monoclinic InVF₄ (indium vanadium fluoride) in C2/m, monoclinic was studied in ML-r2SCAN shifted to the HSE06 gap, where its threshold energy for direct absorption of 10 per micrometer equals 2.8 eV.

Y3Cu4Pd2 in C2/m was studied in ML-DFT (r2SCAN), where its calculated density equals 7.2 g/cc.

Within ML-DFT (r2SCAN), tetragonal Mn₆IrPt₅ intermetallic in P4/mmm, tetragonal is found to have a d(log moment)/d(log volume) of 0.5.

Within ML-DFT (r2SCAN), the neutral Ba vacancy (V_Ba) in tetragonal BaTiO₃ (barium titanium oxide) in I4/mcm, tetragonal (Ba-rich limit) is found to have a formation energy before geometry optimization of 10 eV.

hexagonal LiYGa₄ intermetallic in P6̄m2, hexagonal was studied in ML-DFT (r2SCAN), where its speed of longitudinal sound waves equals 5.0 km s⁻¹.

La13Y3O24 in P1 was studied in ML-DFT (r2SCAN), where its electron DOS effective mass equals 0.6 m_0.

Within ML-DFT (r2SCAN), Hf2Pd9Zn in P4/mmm is found to have a calculated density of 12 g/cc.

Within ML-DFT (r2SCAN), tetragonal Ca₂Rh₅GeH₂ in P4/mbm, tetragonal is found to have an absorptive part of the interband relative permittivity at 5 eV of 7.3.